Estimates for ideal, clean interfaces

Calculations on NiAl (110) on TaN-ended Ta2N (−12−11) with ML-estimated r2SCAN+rVV10 (remark: this method has passed no lab check, and failed one on pairs that react) yield a separation work of 3.43 J/m².
With ML-estimated r2SCAN+rVV10, we obtain for P63/mmc PtSn (10-10) deposited on Fm-3m TiN (100) an ideal work of separation (W_sep) of 1.06 J/m².
Calculations on P-6m2 WN (0001) deposited on Pnma Mg2SiO4 (100) with ML-estimated r2SCAN+rVV10 (remark: this method failed a lab check: work of separation) yield an ideal work of separation (W_sep) of 1.57 J/m².
With ML-estimated r2SCAN+rVV10, we obtain for Imm2 Cu2GeTe3 (121) deposited on Fd-3m LaPt2 (111) an ideal work of separation (W_sep) of 2.49 J/m².